These calculated values have been blurred a little, so none is exact

We ran approximate HSE06 hybrid DFT on Pd migration by the interstitial mechanism in ZnTe (F-43m) (zinc-blende, charge 0) and found that its Em (3D) is 0.19 eV.
When migration of the Cl_O–V_O pair in gallium(III) oxide (C2/m) (β-phase, singly positive) is calculated with approximate r2SCAN meta-GGA, the E_mig along [0 1 0] is 3.74 eV.
We ran approximate r2SCAN meta-GGA on H diffusing interstitially in nickel disilicide (Fm-3m) (fluorite-type) (remark: The final single points moved r2SCAN's barrier by +0.24 eV, so it depends on the k-points, or on which electronic state a run finds) and found that its Em (3D) is 0.07 eV.
We ran approximate HSE06 hybrid DFT on Zr diffusing interstitially in IGZO (P2/m) (ordered crystalline, net charge +4) (remark: In r2SCAN a form with the displaced host atom further from the guest, or the host further rearranged, lies up to 0.9 eV below the lowest compact form) and found that its E_mig along [0 1 0] is 1.19 eV.
When N migration by the vacancy mechanism in BeO (P63mc) (wurtzite, on O's site, paired with a vacancy of O, charge +1) is calculated with approximate r2SCAN meta-GGA, the migration energy for two-dimensional diffusion in the (0 0 1) plane is 2.34 eV.
When Sn migration by the interstitial mechanism in InP (F-43m) (zinc-blende, charge 0) is calculated with approximate HSE06 hybrid DFT, the Em (3D) is 1.32 eV.
When Zn migration by the vacancy mechanism in AlAs (F-43m) (zinc-blende, on Al's site, paired with a vacancy of Al, charge -4) is calculated with approximate r2SCAN meta-GGA (remark: The guest and the vacancy have formal charges of one sign, so they may repel, and be kept together only by the definition), the Em (3D) is 2.04 eV.
We ran approximate HSE06 hybrid DFT on As diffusing interstitially in silicon carbide (F-43m) (3C, singly positive, unpaired electrons: 2) (remark: If the spin changes on the way, to 0 unpaired electrons, the barrier in r2SCAN could be as low as 3.18 eV; If the spin changes on the way, to 0 unpaired electrons, the barrier in HSE06 could be as low as 3.10 eV) and found that its Em (3D) is 3.31 eV.
We ran approximate r2SCAN meta-GGA on Mo migration by the interstitial mechanism in Al2O3 (R-3c) (corundum, charge +3, unpaired electrons: 3) (remark: 1 of the search's elastic bands or relaxations gave no result, which could hide a lower path) and found that its E_mig along [0 0 1] is 4.14 eV.
When Pt migration by the interstitial mechanism in La2O3 (P-3m1) (hexagonal, charge 0) is calculated with approximate r2SCAN meta-GGA, the migration energy for two-dimensional diffusion in the (0 0 1) plane is 0.99 eV.
We ran approximate r2SCAN meta-GGA on Br migration by the interstitial mechanism in ZnS (F-43m) (zinc-blende, charge +1) and found that its Em (3D) is 0.89 eV.
We ran approximate r2SCAN meta-GGA on Ta migration by the interstitial mechanism in ZnSe (F-43m) (zinc-blende, charge +2, unpaired electrons: 3) (remark: If the spin changes on the way, to 1 unpaired electrons, the barrier in r2SCAN could be as low as 1.30 eV) and found that its Em (3D) is 1.47 eV.
When N diffusing interstitially in yttrium fluoride (Pnma) (orthorhombic, triply negative) is calculated with approximate r2SCAN meta-GGA (remark: r2SCAN's barrier changed by +0.31 eV from the smaller supercell to the larger, so it may not be converged in the cell's size), the E_mig along [0 0 1] is 1.45 eV.
When migration of the Mn_Ta–V_Ta pair in tantalum carbide (Fm-3m) (rock-salt) is calculated with approximate r2SCAN meta-GGA (remark: The lowest form has the vacancy as far from the guest as the definition allows, so they may repel, and be kept together only by the definition), the Em (3D) is 4.79 eV.
When O diffusing interstitially in As2GaIn (P-4m2) (ordered zinc-blende, net charge 0) is calculated with approximate HSE06 hybrid DFT, the migration energy for two-dimensional diffusion in the (0 0 1) plane is 2.1 eV.
We ran approximate r2SCAN meta-GGA on As diffusing interstitially in silica (P3_221) (α-quartz, singly negative) and found that its E_mig along [0 0 1] is 1.12 eV.
We ran approximate r2SCAN meta-GGA on P migration by the interstitial mechanism in BN (F-43m) (zinc-blende, charge -1) (remark: The r2SCAN search in the smaller supercell gave a path whose top lies 0.3 eV above this path's highest saddle in that same cell) and found that its Em (3D) is 5.1 eV.
When N migration by the vacancy mechanism in ZrO2 (P21/c) (monoclinic, on O's site, paired with a vacancy of O, charge +1) is calculated with approximate r2SCAN meta-GGA, the migration energy for two-dimensional diffusion in the (1 0 0) plane is 2.1 eV.
When Pt diffusing interstitially in aluminum nitride (P6_3mc) (wurtzite, net charge 0) is calculated with approximate HSE06 hybrid DFT, the migration energy for two-dimensional diffusion in the (0 0 1) plane is 1.36 eV.
When Hf diffusing interstitially in gallium nitride (P6_3mc) (wurtzite, net charge +4) is calculated with approximate r2SCAN meta-GGA (remark: In r2SCAN a form with the displaced host atom further from the guest, or the host further rearranged, lies up to 0.2 eV below the lowest compact form), the migration energy for two-dimensional diffusion in the (0 0 1) plane is 1.62 eV.
When Sb diffusing interstitially in tungsten diselenide (P6_3/mmc) (bulk 2H, net charge 0, unpaired electrons: 1) is calculated with approximate r2SCAN meta-GGA (remark: r2SCAN's barrier changed by -0.13 eV from the smaller supercell to the larger, so it may not be converged in the cell's size), the migration energy for two-dimensional diffusion in the (0 0 1) plane is 0.02 eV.
We ran approximate r2SCAN meta-GGA on Cu diffusing interstitially in germania (P4_2/mnm) (rutile, singly positive) and found that its E_mig along [0 0 1] is 0.1 eV.
We ran approximate HSE06 hybrid DFT on Sb diffusing interstitially in GeSi (F-43m) (ordered zinc-blende, singly negative) and found that its migration energy for two-dimensional diffusion in the (1 -1 -1) plane is 0.98 eV.
When migration of the Hf_Ga–V_Ga pair in gallium arsenide (F-43m) (zinc-blende, doubly negative) is calculated with approximate r2SCAN meta-GGA, the Em (3D) is 1.73 eV.